Neural-network predictions for possibly hypothetical materials (not first-principles results)

ML-r2SCAN meta-GGA predicts that cubic Li2LuAcFe2H12 [F-43m] (temperature: 300) has a Tr(κL)/3 of the isotopically pure material at 300 K (BTE, r2SCAN functional) of 2.87 W/m-K. ML-r2SCAN+U predicts that tetragonal Ba9Sr3Ca4O16 [P-4m2] (at 300 K) has an isotopically pure κph of 1.96 W/m-K.